These calculated values have been blurred a little, so none is exact

1. monoclinic HfO2 [P21/c], S on O's site next to a vacancy of O: approximate HSE06 hybrid DFT (remark: a level of S_O–v_O may be missing) binding energy (positive if they attract) (S_O(-1) + v_O(-1) → S_O–v_O(-2)) 0.76 eV